Machine-learning estimates, not calculations

The Ag_Zn-Fe_i pair in zincite (ZnO) was studied in surrogate HSE06 (remark: shallow levels aren't counted), where its transition level above valence band (+2/+1) equals 0.74 eV.
F on Si's site next to interstitial Fe in diamond cubic Si (Fd-3m) was studied in surrogate HSE06 (remark: shallow levels aren't counted), where its transition level for +1/0 relative to the VBM equals 0.51 eV.
The P-on-La substitution with substitutional Li on the Al site as its nearest neighbour in rhombohedral LaAlO3 was studied in ML-predicted HSE06 (remark: shallow levels aren't counted), where its energy of the +2/0 transition above the valence band top equals 0.81 eV.
A Mn interstitial beside a Ta atom occupying a Hf site in Hf0.5Zr0.5O2 in hafnia's polar orthorhombic form, with Hf and Zr in alternate (001) planes was studied in estimated HSE06 (remark: shallow levels aren't counted), where its 0/-1 thermodynamic level (from VBM) equals 4.74 eV.
The S-on-N substitution directly beside the N monovacancy in hexagonal GaN was studied in ML-predicted HSE06 (remark: shallow levels aren't counted), where its thermodynamic +1/0 level above the valence band equals 2.57 eV.
The first-neighbour pair formed by substitutional Re on the Zr site and C at a site normally held by O in monoclinic ZrO2 (P21/c) was studied in ML-predicted HSE06 (remark: shallow levels aren't counted), where its location of ε(+3/+1) above the valence band edge equals 2.34 eV.
The Ba_Si-Si_N complex in beta-Si3N4 (P63/m) was studied in surrogate HSE06 (remark: shallow levels aren't counted), where its transition level above valence band (-1/-3) equals 4.81 eV.
Within estimated HSE06, a Be_Al substitution next to a P_Al substitution in wurtzite AlN (P63mc) (remark: shallow levels aren't counted) is found to have a transition level above valence band (-1/-3) of 5.39 eV.
Within surrogate HSE06, Be occupying one C site as a nearest neighbour of the Bi_C substitutional defect in diamond (remark: shallow levels aren't counted) is found to have an energy of the +1/0 transition above the valence band top of 2.56 eV.
Within ML-HSE06, interstitial Cl with Ga substituting for N as its nearest neighbour in cubic BN (remark: shallow levels aren't counted) is found to have a -1/-3 thermodynamic level (from VBM) of 5.43 eV.
Within ML-estimated HSE06, Br on C's site next to interstitial O in 4H-SiC (remark: shallow levels aren't counted) is found to have a transition level above valence band (0/-1) of 2.82 eV.
Within ML-HSE06, a complex of an In atom occupying a Sr site and Ta in place of one Ti atom in antiferrodistortive SrTiO3 (remark: shallow levels aren't counted) is found to have a transition level for +2/+1 relative to the VBM of 3.34 eV.
A complex of niobium replacing a titanium atom and phosphorus on the oxygen site in rutile TiO2 (P42/mnm) was studied in estimated HSE06 (remark: shallow levels aren't counted), where its (0/-1) level measured from the valence band maximum equals 3.24 eV.
The Mg_Ga-P_Ga complex in zinc-blende GaAs was studied in surrogate HSE06 (remark: shallow levels aren't counted), where its location of ε(+1/0) above the valence band edge equals 1.1 eV.
Within ML-HSE06, Ga on Si's site next to interstitial N in alpha-quartz SiO2 (remark: shallow levels aren't counted) is found to have a ε(0/-1) − E_V of 4.25 eV.
A nearest-neighbor pair of rhenium at a silicon site and boron at a silicon site in hafnon (HfSiO4) was studied in ML-HSE06 (remark: shallow levels aren't counted), where its location of ε(-2/-3) above the valence band edge equals 6.68 eV.
Within estimated HSE06, a complex of beryllium at an aluminum site and a manganese atom at an interstitial site in α-Al2O3 (remark: shallow levels aren't counted) is found to have a transition level above valence band (+2/+1) of 2.45 eV.
The As_Y-Zn_Y pair in cubic Y2O3 (Ia-3) was studied in estimated HSE06 (remark: shallow levels aren't counted), where its thermodynamic -1/-3 level above the valence band equals 4.41 eV.
Within ML-estimated HSE06, N on O's site next to Na on In's site in bixbyite In2O3 (remark: shallow levels aren't counted) is found to have a ε(+1/0) − E_V of 2.3 eV.
Mn on the Hf sublattice with a single Mg atom replacing Hf as its nearest neighbour in monoclinic HfO2 (P21/c) was studied in ML-HSE06 (remark: shallow levels aren't counted), where its ε(+1/0) referenced to the valence band edge equals 0.96 eV.
Within ML-estimated HSE06, the Na_Be-Ti_Be complex in wurtzite BeO (P63mc) (remark: shallow levels aren't counted) is found to have a ε(0/-1) − E_V of 6.07 eV.
A nearest-neighbor pair of Sn substituting for Mo and Al on the Mo site in 2H-MoS2 was studied in estimated HSE06 (remark: shallow levels aren't counted), where its position of the -2/-3 level above the VBM equals 0.88 eV.
Within surrogate HSE06, Co at a site normally held by Si in the first coordination shell of one H atom in an interstitial position in zinc-blende SiGe (an ordered alloy) (remark: shallow levels aren't counted) is found to have a location of ε(0/-2) above the valence band edge of 1.02 eV.
A complex of the O vacancy and Cl at an interstitial site at nearest-neighbour separation in alpha-quartz GeO2 was studied in estimated HSE06 (remark: shallow levels aren't counted), where its position of the +1/0 level above the VBM equals 4 eV.